A neutral Pt vacancy in Er2Pt2O7 (R3m) (Pt-rich) was studied in ML-r²SCAN, where its defect formation energy equals 4.96 eV.
Within ML-r2SCAN+U, a neutral missing U atom (VU) in FrU(PO₄)₂ (P-3m1, #164) (at the U-rich extreme) is found to have a defect formation energy of 15.45 eV.
A neutral O vacancy in S2Ge3O8 (P63mc) (O-rich) was studied in ML-r2SCAN+U, where its defect formation energy equals 2.69 eV.
A neutral Fe vacancy in Fe2As (P4/nmm) (Fe-rich) was studied in ML-r²SCAN, where its defect formation energy equals 0.09 eV.
Within ML-r²SCAN, a neutral Te vacancy in Pd2Te3 (R-3m) (Te-rich) is found to have a defect formation energy of 1.26 eV.
Within ML-r²SCAN, a neutral missing I atom (VI) in CsBC₃IF₉ (P2₁3, #198) (at the I-rich extreme) is found to have a defect formation energy of 2.35 eV.
Within ML-r²SCAN, a neutral Ni vacancy in Zr4Ni2Al5 (P2/m) (Ni-rich) is found to have a defect formation energy of 1.64 eV.
Within ML-r2SCAN+U, a neutral missing O atom (VO) in Mg₅Ni₃Nb₄O₁₈ (P3, #143) (at the O-rich extreme) is found to have a defect formation energy of 5.82 eV.
A neutral O vacancy in Zn4Al2O7 (P2/m) (O-rich) was studied in ML-r²SCAN, where its defect formation energy equals 4.39 eV.
A neutral missing O atom (VO) in tantalum oxyphosphate (TaO(PO₄)) (Pnma, #62) (at the O-rich extreme) was studied in ML-r²SCAN, where its defect formation energy equals 4.79 eV.
Within ML-r²SCAN, a neutral missing N atom (VN) in Sc₇LaN₈ (P-43m, #215) (at the N-rich extreme) is found to have a defect formation energy of 2.77 eV.
Within ML-r2SCAN+rVV10, a neutral Se vacancy in NiRh2Se4 (C2/m) (Se-rich) is found to have a defect formation energy of 2.16 eV.
Within ML-r²SCAN, a neutral missing In atom (VIn) in Sc₆In₂N (Fm-3m, #225) (at the In-rich extreme) is found to have a defect formation energy of 3.72 eV.
Within ML-r²SCAN, a neutral missing Si atom (VSi) in Ni₃ZnSi₂ (P1, #1) (at the Si-rich extreme) is found to have a defect formation energy of 1.30 eV.
Within ML-r²SCAN, a neutral missing Nb atom (VNb) in Hf₃Nb₂Ge₃ (P6₃/mcm, #193) (at the Nb-rich extreme) is found to have a defect formation energy of 2.08 eV.
Within ML-r²SCAN, a neutral Hf vacancy in Hf2Cr4Si5 (Ibam) (Hf-rich) is found to have a defect formation energy of 2.98 eV.